Approximate values: calculated results with some random noise added.

Property: rigid work of separation; system: a crystalline MoZrC<sub>2</sub>/a-HfO<sub>2</sub> gate stack, with 2 O/nm² at the interface (remark: a learned potential made the glass); approximate r2SCAN meta-GGA value: about 3.35 J/m2.
Here the (2+/+) defect level below the bottom of the conduction band for a C-on-N substitution next to the N vacancy (C<sub>N</sub>–V<sub>N</sub>) in c-BN (remark: C_N–v_N can rearrange into a lower defect) is given by approximate HSE06 hybrid DFT as about 4.90 eV.
According to approximate HSE06 hybrid DFT, the (-/4-) defect level above the top of the valence band for a Sc-on-Hf substitution next to a Ta-on-Hf substitution (Sc<sub>Hf</sub>–Ta<sub>Hf</sub>) in monoclinic HfZrO<sub>4</sub> (Pc, ordered alloy structure) (remark: some electrons of Sc_Hf–Ta_Hf(-4) may be the host's own) equals 5.37 eV.
The approximate r2SCAN meta-GGA value of the binding energy between a solute atom and a vacancy (positive if favourable) for diffusion of Cu-site Mg via Cu vacancies in fcc Cu is about 0.2 eV.
In the case of tellurium occupying Ge or Si lattice sites at the interface of Si<sub>0.5</sub>Ge<sub>0.5</sub> on (110)-oriented silicon (incorporated dose: 1.19x10^14 at/cm2) (remark: the alloy is an ordered stand-in), the E<sub>seg</sub> (relative to bulk Si<sub>0.5</sub>Ge<sub>0.5</sub>) from approximate HSE06 hybrid DFT is about -0.03 eV.
Approximate r2SCAN meta-GGA puts the shift in band alignment of In<sub>0.5</sub>Ga<sub>0.5</sub>P with respect to GaAs for the Sb-on-As or Sb-on-P substitutional defect at the interface of In<sub>0.5</sub>Ga<sub>0.5</sub>P on (001) GaAs (incorporated dose: 0.78x10^14 at/cm2) at 0.01 eV.
When SrMg<sub>2</sub>N<sub>2</sub>(0001)/Ag<sub>2</sub>MoO<sub>4</sub>(111) is treated with approximate r²SCAN+rVV10 with HSE06 band edges, the barrier height for holes going from SrMg<sub>2</sub>N<sub>2</sub> to Ag<sub>2</sub>MoO<sub>4</sub> is about 2.50 eV.
According to approximate HSE06 hybrid DFT, the energy barrier for migration within the (0 0 1) plane for In interstitial migration in 4H-SiC (1+ charge state) equals 2.9 eV.
Within the approximate r2SCAN meta-GGA approximation, the energy barrier for migration within the (1 0 0) plane for Au migration by the interstitial mechanism in HfO2 (P21/c, monoclinic, charge -1) (remark: The r2SCAN search in 96 sites also met a path whose top is at only about 1.6 eV) takes the value about 1.83 eV.
The value we adopt for the approximate r2SCAN meta-GGA ΔE<sub>m</sub> for 3D migration of Fe interstitial migration in ordered zinc-blende SiGe (neutral charge state, unpaired electrons: 2) (remark: The search reached its limit of time before it had tried every likely hop, so a lower path is likelier than usual) is about 0.97 eV.
With the approximate HSE06 hybrid DFT functional, the pair binding energy (> 0 is attractive) for neutral pair from neutral constituents for a Ge-on-La substitution next to a Ge-on-La substitution (Ge<sub>La</sub>–Ge<sub>La</sub>) in hexagonal La<sub>2</sub>O<sub>3</sub> works out to 1.89 eV.
The short answer is that the approximate HSE06 + spin-orbit coupling barrier height for electrons going from InP to In<sub>0.5</sub>Al<sub>0.5</sub>As<sub>0.9375</sub>P<sub>0.0625</sub> for InP/In0.5Al0.5As0.9375P0.0625 on InP(001) is about 0.02 eV.
In this work, the E<sub>seg</sub> (relative to bulk Al<sub>0.25</sub>Ga<sub>0.75</sub>N) for the Fe-on-Al or Fe-on-Ga substitutional defect at the interface of Al<sub>0.25</sub>Ga<sub>0.75</sub>N on (0001) GaN (incorporated dose: 2.85x10^14 at/cm2) at the approximate r2SCAN meta-GGA level is about -0.01 eV.
The approximate HSE06 hybrid DFT result for the pair binding energy (> 0 is attractive) for neutral pair from neutral constituents of Si on Hf's site next to a vacancy of Hf in HfZrO4 (Pc, an ordered alloy) (remark: the host may rearrange around Si_Hf–v_Hf(0); v_Hf(0) can rearrange into a lower defect; the host may rearrange around v_Hf(0); v_Hf can rearrange into a lower defect) is 1.0 eV.
With the approximate HSE06 hybrid DFT functional, the pair binding energy (> 0 is attractive) for E<sub>F</sub> at the CBM for a N-on-O substitution next to a H interstitial (N<sub>O</sub>–H<sub>i</sub>) in rock-salt MgO works out to about -0.7 eV.
Method: approximate r2SCAN meta-GGA; property: energy of segregation per defect; structure: a Σ27(115) copper grain boundary with sulfur occupying interstice 1; value: -0.83 eV.
The value we adopt for the approximate r2SCAN meta-GGA E<sub>seg</sub> (relative to bulk InP) of S in place of As or P at the interface of In0.5Al0.5As on InP(001) (0.72×10¹⁴ per cm²) is -0.05 eV.
